| Compound | Space group | Case | Method | Remark | Result |
|---|---|---|---|---|---|
| Bi (01-12)/SnSe2 monolayer contact | - | - | ML-r2SCAN+rVV10 | - | rigid work of separation 0.41 J/m^2 |
| a-In36Sn28Te20S16 (at.%) | - | - | ML-r2SCAN+rVV10 | a learned potential made the glass | energy of formation -0.20 eV per atom |
| ScHf3N4 | C2/m | (001) surface | ML-r²SCAN | - | surface energy per unit area 2.41 J/m^2 |
| Zn-Hf-Ir compound Zn2Hf2Ir3 | R-3m, rhombohedral | - | ML-r²SCAN | - | shear modulus G 63 GPa |
| Mg-Pd-Au compound Mg5Pd6Au | Cmcm, orthorhombic | (001)-oriented surface | ML-r²SCAN | - | E_vac − E_F 4.27 eV |
| YLaH2I4 | P-6m2, hexagonal | - | ML-HSE | - | predicted VBM–CBM gap 3.66 eV |
| Ge/GaAs0.6875Sb0.3125 on InP(001) | - | - | ML-HSE06+SOC | this method failed a lab check | E_v(Ge) - E_v(GaAs0.6875Sb0.3125) 0.35 eV |
| AgBa3TaO6 (silver barium tantalum oxide) | R-3c, rhombohedral | - | ML-r²SCAN | - | electron effective mass m* 0.79 m_e |
| Td-WTe2/WSi2N4 monolayer contact | - | - | ML-r2SCAN+rVV10 with HSE06 band edges | this method failed a lab check | Φ_Bn 1.58 eV |
| a-Si16Se79S5 (at.%) | - | - | ML-HSE | a learned potential made the glass | predicted bandgap without tail states 2.51 eV |
| Nb (110)/BaHfN2 (001) | - | - | ML-r2SCAN+rVV10 with HSE06 band edges | this method failed a lab check | Φ_Bn 0.32 eV |
| CeFr2As2O8 | C2, monoclinic | - | ML-r2SCAN+rVV10 | - | shear modulus G 19.1 GPa |
| rock salt-type MgO (110)/CuPd (110) interface | - | - | ML-r2SCAN+rVV10 with HSE06 band edges | - | Φ_Bn 3.47 eV |
| lithium niobate-type LiTaO3 (11−20)/Pt (111) interface | - | - | ML-r2SCAN+rVV10 with HSE06 band edges | - | Φ_Bn 2.08 eV |
| melt-quenched amorphous ZrO2–Y2O3–La2O3 (63 mol% ZrO2, 20.5 mol% Y2O3, 16.4 mol% La2O3) | - | - | ML-r2SCAN+rVV10 | a learned potential made the glass | mass density (ρ) 5.59 g cm⁻³ |
| Y-Zn-Al compound Y3ZnAl3 | C2/m, monoclinic | - | ML-r²SCAN | - | intraband plasma frequency 2.34 eV |
| ZnBe2N2 (zinc beryllium nitride) | P21212, orthorhombic | at 300 K | ML-r²SCAN | - | k_L (no isotope scattering) 11.9 W/(m K) |
| Ge/Si0.125Ge0.78125Sn0.09375 heterostructure, coherently strained to (001)-oriented Ge | - | - | ML-HSE06+SOC | this method failed a lab check | E_c(Si0.125Ge0.78125Sn0.09375) - E_c(Ge) 0.01 eV |
| ReCdO4I | P-4, tetragonal | - | ML-r²SCAN | - | predicted VBM–CBM gap 2.37 eV |
| Hf2PdSi2 | C2/m | (20-1) surface | ML-GGA-PBEsol | - | surface energy per unit area 2.00 J/m^2 |
| Mo(110) on HfGeO4(112) (scheelite structure) | - | - | ML-r2SCAN+rVV10 with HSE06 band edges | - | Φ_Bn 2.30 eV |
| Ba-Rh-Zn compound BaRh2Zn3 | Cmcm, orthorhombic | - | ML-r2SCAN, quasi-harmonic to first order | - | average linear CTE at room temperature (r2SCAN) 12.9 ×10⁻⁶ K⁻¹ |
| LuNiSb (100)/BaMg2Sb2 (0001) junction | - | - | ML-r2SCAN+rVV10 with HSE06 band edges | - | E_v(LuNiSb) - E_v(BaMg2Sb2) 0.87 eV |
| Fe7ErGe2B2 | P-6m2, hexagonal | (30-31)-oriented surface | an ML model of the study of adsorption in HSE06+D4 (starting from r2SCAN's structures) | - | OH adsorption energy (HSE06+D4) -1.68 eV |